# Surrogate-model predictions for materials that may not exist

Formula & Symmetry & System & Method & Ionization potential [eV] \\
\hline
SiO(NO$_3$)$_2$ & C2/c & (1 0 -1) face & ML-DFT (r2SCAN) & 8.51 \\
Si3Sb4O12 & I-43d & (110) surface & ML-DFT (r2SCAN) & 6.48 \\
BeSiSb2 & I-42d & (110) surface & ML-DFT (r2SCAN) & 4.93 \\
K$_4$Zn$_2$SnGe & Amm2 & (2 1 3) face & ML-DFT (r2SCAN) & 2.23 \\
Tl$_4$TiO$_4$ & P-1 & (0 0 1) face & ML-DFT (r2SCAN) & 4.94 \\
InPF$_6$ & C2 & (1 1 0) face & ML-r2SCAN+rVV10 & 7.50 \\
Sn$_2$V$_2$O$_7$ & C2/c & (1 0 0) face & ML-r2SCAN+rVV10 & 5.65 \\
CdHgSe2 & P4/n & (001) surface & ML-DFT (r2SCAN) & 5.99 \\
LaCuSnS$_3$ & Pnma & (2 0 1) face & ML-DFT (r2SCAN) & 4.59 \\
NaLi$_3$MnO$_4$ & P-1 & (0 1 0) face & ML-r2SCAN+U+rVV10 & 4.09 \\
RhAlO3 & Pnma & (121) surface & ML-r2SCAN+rVV10 & 5.80 \\
ScWN$_3$ & R3c & (11-20) face & ML-DFT (r2SCAN) & 6.08 \\